Predictions of a model fitted to DFT for materials that may not exist (not calculations):

ML-r2SCAN with HSE06's shift gives a-Si29.9Ca4.3La4.7O41.6N19.6 (remark: a learned potential made the glass; this method failed a lab check) a predicted Tauc gap of 5.20 eV. ML-r2SCAN with HSE06's shift predicts that a-Te-Ba-Ga (29 at.% Ba and 24 at.% Ga, balance Te) (remark: a learned potential made the glass; this method failed a lab check) has a predicted Tauc gap of 1.76 eV.